Q: What does ML-r2SCAN+rVV10 give for a film of CaGa2As2(10-14) on Ar(100) (remark: this method failed a lab check)?
A: The work of separation is 0.15 J/m².

Q: What does ML-r2SCAN with HSE06 band edges give for a Sn vacancy defect in ordered Sn0.5Ge0.5O2 (I41/amd) (in the growth regime where the defect forms most readily) (remark: further charges may be stable)?
A: The formation energy for EF in the middle of the band gap is 8.12 eV.